Surrogate-model predictions

| formula | theory | remark | work of separation [J/m^2] |
|---|---|---|---|
| Sb (0001) bonded to ReB₂ (101̄0) | surrogate r2SCAN+rVV10 | this method has passed no lab check, and failed one on pairs that react | 1.71 |